K3UTiTlCl9 in C2/m by ML-DFT-HSE06 => estimated Eg 2.3 eV
InAs0.8125P0.1875/Al0.625Ga0.375As0.1875Sb0.8125 on GaSb(001) by ML-HSE06 with spin–orbit coupling (remark: this method failed a lab check) => valence band offset (InAs0.8125P0.1875 relative to Al0.625Ga0.375As0.1875Sb0.8125) -0.3 eV
InCu2SnTe8 in I-4, no. 82 by ML-r2SCAN+rVV10 => Drude plasma energy ħΩ_p 2.5 eV
GaAl2As3 in Cc, no. 9, silicon substitutional on gallium (Si_{Ga}), at the defect's most favorable μ limit by ML-r2SCAN with HSE06 band edges (remark: further charges may be stable) => formation energy (EF = Eg/2) 0.4 eV
SrLa2Zn6 in P6/mmm, no. 191, (10-10) surface plane by ML-DFT-r2SCAN => specific surface energy 1.0 J/m^2
TiNiAs2 in Pn-3, no. 201 by ML-DFT-r2SCAN => ΔEf -0.6 eV atom⁻¹
InFe12 in Im-3, no. 204, (100) surface plane by ML-DFT-r2SCAN => work function φ 4.0 eV
Sr2ZrTe2S2 in I4/mmm, no. 139 by ML-r2SCAN+rVV10 (remark: without LO-TO splitting) => highest phonon wavenumber at q = 0 (without LO–TO splitting) 359 cm-1
FeCo4 in I4/m, no. 87 by ML-DFT-PBEsol => bulk resistivity at room temperature 2.7 μΩ-cm
Tl(0001) on a KMgF3(110) (cubic perovskite type) substrate by ML-r2SCAN+rVV10 with HSE06 band edges => Schottky barrier Φn 2.9 eV
Sr7Si(BO3)6 in R-3, no. 148, nitrogen substitutional on oxygen (N_{O}) by ML-DFT-HSE06 (remark: further charges may be stable) => (0/−) CTL above the VBM 2.4 eV
MnPd12Sb3 in P4/mmm, no. 123 by ML-DFT-r2SCAN => ΔEf -0.4 eV atom⁻¹